Surrogate-model predictions

ThRh<sub>3</sub>(111) on a Ti<sub>3</sub>Ge(101) substrate
functional: ML-predicted r²SCAN+rVV10
W<sub>sep</sub>: 4.1 J m⁻²

F-43m InP(111)A on F-43m BeTe(111)B
functional: ML-predicted r²SCAN+rVV10
W<sub>sep</sub>: 1.9 J m⁻²

CuAl<sub>2</sub>(110) on a Mg<sub>2</sub>NF(100) substrate
functional: ML-predicted r²SCAN+rVV10
remark: this method failed a lab check: work of separation
W<sub>sep</sub>: 1.3 J m⁻²

Cs(100) on a PmPo(100) substrate
functional: ML-predicted r²SCAN+rVV10
W<sub>sep</sub>: 0.5 J m⁻²